InAs2Se4Br | ML-estimated refractive index | 3.40